compound & space group & method & remark & result \\
\hline
K$_3$Sr$_2$F$_7$ & P$\bar{1}$, triclinic & ML-r2SCAN meta-GGA & - & effective hole mass 18.5 m₀ \\
aluminum phosphide (001) contacted by vanadium diboride & - & ML-r2SCAN meta-GGA & - & γ$_{int}$ 1.75 J m⁻² \\
In0.1875Al0.625Ga0.1875P/Al0.125Ga0.875Sb on GaP(001) & - & ML-HSE06+SOC & this method failed a lab check & valence band offset E$_v$(In$_{0.1875}$Al$_{0.625}$Ga$_{0.1875}$P) − E$_v$(Al$_{0.125}$Ga$_{0.875}$Sb) -2.00 eV \\
melt-quenched amorphous Ta$_2$O$_5$–MgO (77 mol% Ta$_2$O$_5$, 23 mol% MgO) & - & ML-r2SCAN+rVV10 & a learned potential made the glass & density 7.32 g/cm3 \\